At the ML-HSE06+SOC level, the GaAs/Al0.25Ga0.75As0.25P0.75 interface, coherently strained to (001)-oriented Al0.3125Ga0.6875As (remark: this method failed a lab check) shows a hole barrier from the first layer into the second of 0.35 eV.

According to ML-HSE06+SOC, the In0.3125Al0.5Ga0.1875As/Ga0.9375Al0.0625Sb interface, coherently strained to (001)-oriented InAs (remark: this method failed a lab check) has a hole barrier from the first layer into the second of -0.63 eV.

At the ML-HSE06+SOC level, the InP0.9375As0.0625/Al0.125Ga0.875As0.8125Sb0.1875 interface, coherently strained to (001)-oriented InP (remark: this method failed a lab check) shows a hole barrier from the first layer into the second of -0.61 eV.

According to ML-HSE06+SOC, the In0.1875Al0.8125As0.8125P0.1875/In0.375Al0.375Ga0.25As interface, coherently strained to (001)-oriented InP (remark: this method failed a lab check) has a hole barrier from the first layer into the second of -0.21 eV.

At the ML-HSE06+SOC level, the Zn0.5Cd0.375Mg0.125S/Hg0.1875Zn0.5625Cd0.25S0.4375Se0.4375Te0.125 interface, coherently strained to (001)-oriented GaAs (remark: this method failed a lab check) shows a hole barrier from the first layer into the second of -0.92 eV.

According to ML-HSE06+SOC, the AlAs/ZnSe interface, coherently strained to (110)-oriented GaP (remark: this method failed a lab check) has a hole barrier from the first layer into the second of 0.54 eV.

At the ML-HSE06+SOC level, the GaSb0.25As0.75/Al0.875In0.125As interface, coherently strained to (001)-oriented GaAs (remark: this method failed a lab check) shows a hole barrier from the first layer into the second of 0.84 eV.

According to ML-HSE06+SOC, the AlSb0.6875As0.3125/In0.3125Al0.6875As0.875Sb0.125 interface, coherently strained to (001)-oriented InP (remark: this method failed a lab check) has a hole barrier from the first layer into the second of 0.37 eV.

According to ML-HSE06+SOC, the Cd0.8125Zn0.1875Se/In0.8125Ga0.1875As0.1875P0.8125 interface, coherently strained to (110)-oriented Ge (remark: this method failed a lab check) has a hole barrier from the first layer into the second of -0.39 eV.

At the ML-HSE06+SOC level, the In0.25Ga0.75As0.0625Sb0.9375/In0.8125Al0.0625Ga0.125P interface, coherently strained to (110)-oriented AlAs0.5P0.5 (remark: this method failed a lab check) shows a hole barrier from the first layer into the second of 1.56 eV.

At the ML-HSE06+SOC level, the Ga0.1875Al0.8125N/In0.1875Al0.125Ga0.6875N interface, coherently strained to (10−10)-oriented Al0.8125Ga0.1875N (remark: this method failed a lab check) shows a hole barrier from the first layer into the second of -0.89 eV.

At the ML-HSE06+SOC level, the Al0.8125In0.1875As/In0.5Al0.1875Ga0.3125As0.5625P0.4375 interface, coherently strained to (001)-oriented GaAs0.375Sb0.625 (remark: this method failed a lab check) shows a hole barrier from the first layer into the second of -0.13 eV.